Output of a DFT surrogate for materials that may not exist

We ran ML-r²SCAN on Ta3Ti3Mn8AlPd2 in R3m, No. 160 and found that its resistivity ρ at 300 K is 90 μΩ cm.

When BeSnAs2 in I-42d, No. 122 is calculated with ML-DD-r²SCANH with spin-orbit coupling, the estimated bandgap is 1.2 eV.

When amorphous Zr74Al26 oxide is calculated with ML-r²SCAN+rVV10 (remark: a learned potential made the glass), the energy of formation from the elements is -3.6 eV atom⁻¹.

When the (114) face of Sc4ZrN2 in I4/mmm, No. 139 is calculated with ML-RPBE, the E_ads(H) from RPBE is -1.1 eV.